Estimated by a model fitted to DFT

| compound | space group | case | functional | result |
|---|---|---|---|---|
| HZO (HfZrO4) | Pc | Be-on-Hf substitution paired with Fe in an interstitial position, chemically ordered alloy | ML-predicted HSE06 hybrid DFT | pairing energy ((Be_Hf–Fe_i)•• formed from Be_Hf′ + Fe_i•••, positive means attraction) 2.92 eV |
| m-hafnium dioxide | - | Fe-on-Hf substitution paired with a Mo-on-Hf substitution | estimated HSE06 hybrid DFT | pairing energy (Fermi level at the conduction band minimum, positive means attraction) -0.59 eV |
| α-aluminium oxide | - | Sr-on-Al substitution paired with Be in an interstitial position | estimated HSE06 hybrid DFT | pairing energy ((Sr_Al–Be_i)•• formed from Sr_Al× + Be_i••, positive means attraction) 0.58 eV |
| 4H-silicon carbide | - | Sc-on-Si substitution paired with Fe in an interstitial position | estimated HSE06 hybrid DFT | pairing energy (Fermi level at the conduction band minimum, positive means attraction) 0.47 eV |